Machine-learning estimates, not calculations

ML-predicted r²SCAN+rVV10 run on cubic TiIr₃(110) grown on cubic ceria(111) (remark: this method failed a lab check: work of separation) finished: work per unit area to separate the interface into two free surfaces = 2.16 J/m^2
ML-predicted r²SCAN+rVV10 run on cubic TiRu(110) grown on tetragonal diplatinum silicide (100) finished: work per unit area to separate the interface into two free surfaces = 4.14 J/m^2
ML-predicted r²SCAN+rVV10 run on orthorhombic copper zinc silicon sulfide (010) grown on hexagonal gallium nitride (10-10) finished: work per unit area to separate the interface into two free surfaces = 0.73 J/m^2
ML-predicted r²SCAN+rVV10 run on Pm-3m YMg(100) on P63mc ZnO(10-10) (remark: this method failed a lab check: work of separation) finished: work per unit area to separate the interface into two free surfaces = 2.46 J/m^2